Output of a DFT surrogate (not simulated directly)

Crystal; Symmetry; System; Method; Remark; Result
Cd3Na2Si3O10; C2/c; temperature: 300 K; ML-r2SCAN; -; κ_lat without phonon-isotope scattering 2.08 W/mK
Pt3Ti8; R-3; -; ML-r²SCAN+rVV10; -; ħω_p 1.85 eV
β-Al0.75Ga1.25O3/β-Al1.25Ga0.75O3 on β-Ga2O3(−201); -; -; an ML model of a dielectric-dependent hybrid + SOC; this method failed a lab check; valence band discontinuity ΔEv (positive if higher in the first layer) 0.16 eV
Mg3AlMo7N6; Fm-3m; (110) surface; ML-r2SCAN; -; E_surf 2.11 J/m²
Rb2PuO3; C2/m; (010) surface; ML-r2SCAN; -; E_surf 0.50 J/m²
Hf2MnCaSe6; R3; -; ML-HSE06; -; estimated bandgap energy 2.06 eV
crystalline RuScN2 on amorphous HfO2 with 7 O/nm² between them; -; -; ML-r2SCAN; "a learned potential made the glass; this method failed a lab check"; effective workfunction Φ_eff 4.71 eV
Sb2As2Pb9S15; P-1; antisite sulfur on the arsenic sublattice; ML-HSE06; further charges may be stable; trap level Et − Ev (+/0) 0.76 eV
interface between a-GaNbO4 and InAlAs2; -; -; ML-r²SCAN with hybrid band edges; "a learned potential made the glass; this method failed a lab check"; CBO (barrier for electrons) 0.69 eV
BiAs3O9; C2; neutral arsenic vacancy defect, under arsenic-rich conditions; ML-r2SCAN; -; formation energy 7.32 eV
amorphous Co80B6Fe14; -; -; ML-r2SCAN; "a learned potential made the glass; the modulus is about 15% above a fully relaxed glass's"; Young modulus 157 GPa
Ga3Pt4ZrCa2; P-4m2; interchange of one Zr atom and one Ca atom, charge: 0; ML-r2SCAN; -; close anti-site pair energy 0.86 eV
In2MgS4; Fd-3m; -; ML-r2SCAN; -; mh 1.55 mₑ
Pt3Sn(111) deposited on LiF(110); -; -; ML-r²SCAN+rVV10 with HSE06 band edges; -; φBn 6.30 eV
SnZnRuCo; F-43m; (111) facet; ML-r2SCAN; -; work function Φ 4.41 eV
Pb2CO3Br2; R-3m; -; ML-r²SCAN+rVV10; -; shear modulus 14.5 GPa
ZrGe in contact with GaP(001); -; -; ML-r²SCAN with HSE06 band edges; this method failed a lab check; φBn 1.03 eV
PdNi3Ca3O8; R-3m; -; ML-r²SCAN+U; -; mh 2.69 mₑ
SrHfO3/BaSnO3 heterostructure on a (001) CaTiO3 substrate; -; -; an ML model of a dielectric-dependent hybrid + SOC; this method failed a lab check; valence band discontinuity ΔEv (positive if higher in the first layer) 0.34 eV
film of C15 NdMg2(110) on tetragonal GeO2(100); -; -; ML-r²SCAN+rVV10; this method failed a lab check; work per unit area to separate the interface into two free surfaces 3.41 J/m²
Ti3ZrO8; C222; Ti vacancy, in the growth that favours it most; ML-r²SCAN with HSE06 band edges; further charges may be stable; formation energy for EF in the middle of the band gap 4.78 eV
KNb0.75Sb0.25O3/Ba0.5Ca0.5Zr0.25Hf0.75O3 on SrTiO3(001); -; -; an ML model of a dielectric-dependent hybrid + SOC; this method failed a lab check; valence band discontinuity ΔEv (positive if higher in the first layer) -0.04 eV
Hf3Lu on amorphous SiO2; -; -; ML-r2SCAN; a learned potential made the glass; unrelaxed W_sep 3.29 J/m²
ScSrAs; P-6m2; (0001) facet; ML-r²SCAN+rVV10; -; work function Φ 3.01 eV